Estimated by a model fitted to DFT

Task: estimate the ML-HSE06 result for one Ca atom in place of a host Al atom next to the C_O substitutional defect in θ-Al2O3.
Answer: complex binding energy with E_F at the valence band's top 3.42 eV